Values estimated by a neural network for possibly hypothetical materials.

1L-MoSSe (Se side down)/MoSi₂ (110) by ML-r²SCAN+rVV10 -> rigid work of separation 0.8 J/m^2